Surrogate-model predictions

baddeleyite-type HfO₂, sulfur atom occupying an oxygen lattice site next to a cadmium atom occupying a hafnium lattice site | ML-estimated hybrid DFT (HSE06) (remark: shallow levels aren't counted) | trap level Et − Ev (+4/+2): 1.36 eV